These calculated values have been blurred a little, so none is exact

formula  symmetry  system  theory  result
HfZrO4  Pc  C on O's site next to Ga on Hf's site, an ordered alloy  approximate hybrid DFT (HSE06)  binding energy E$_b$ for neutral defects (energy released on pairing) 3.76 eV
HfO2  Pca21  N on O's site next to Y on Hf's site  approximate hybrid DFT (HSE06)  binding energy E$_b$ for N$_{\mathrm{O}}$′ + Y$_{\mathrm{Hf}}$′ → (N$_{\mathrm{O}}$–Y$_{\mathrm{Hf}}$)′′ (energy released on pairing) -0.47 eV